Estimates for ideal, clean interfaces

TaRu (110)/FeGa3 (001) interface; ML-r2SCAN+rVV10 (remark: this method failed a lab check: work of separation); work of separation W_sep 3.64 J m⁻²
NbB (010)/Na (100) interface; ML-r2SCAN+rVV10; work of separation W_sep 1.08 J m⁻²
NiSi2 (111)/HfIr3 (111) interface; ML-r2SCAN+rVV10; work of separation W_sep 4.16 J m⁻²
P63/mmc Ho(0001) on P63mc GaN(10-10); ML-r2SCAN+rVV10 (remark: this method failed a lab check: work of separation); work of separation W_sep 3.07 J m⁻²
YIr2 (111)/HgCdTe2 (100) [zincblende (110)] interface; ML-r2SCAN+rVV10 (remark: this method failed a lab check: work of separation); work of separation W_sep 2.2 J m⁻²
P-62m Pt2Ge(11-21) on I41md NbP(101); ML-r2SCAN+rVV10; work of separation W_sep 3.17 J m⁻²
Ag (100)/NiSi (111) interface; ML-r2SCAN+rVV10; work of separation W_sep 2.35 J m⁻²
film of Mg (0001) on M′-fergusonite-structured YTaO4 (−111); ML-r2SCAN+rVV10 (remark: this method failed a lab check: a work of adhesion's change between two substrates); work of separation W_sep 0.71 J m⁻²
film of Cu (111) on Si3N4 (0001) (β-silicon nitride type); ML-r2SCAN+rVV10 (remark: this method failed its lab check); work of separation W_sep 1.5 J m⁻²
NaLuS2 (10-14)/Rb2Se (110) interface; ML-r2SCAN+rVV10; work of separation W_sep 0.56 J m⁻²
film of Pd (001) on molybdenum disilicide-structured WSi2 (110); ML-r2SCAN+rVV10 (remark: this method has passed no lab check, and failed one on pairs that react); work of separation W_sep 4.37 J m⁻²
Ni3P (110)/SrCl2 (110) interface; ML-r2SCAN+rVV10 (remark: this method failed a lab check: work of separation); work of separation W_sep 0.55 J m⁻²
Ir (111)/W2C (010) interface; ML-r2SCAN+rVV10; work of separation W_sep 5.72 J m⁻²
Ni3Si (111)/AuSn (0001) interface; ML-r2SCAN+rVV10; work of separation W_sep 2.71 J m⁻²
Na2HgO2 (001)/Sr3GeO (010) interface; ML-r2SCAN+rVV10; work of separation W_sep 0.69 J m⁻²
PdHg (101)/MgF2 (110) interface; ML-r2SCAN+rVV10 (remark: this method failed a lab check: work of separation); work of separation W_sep 0.38 J m⁻²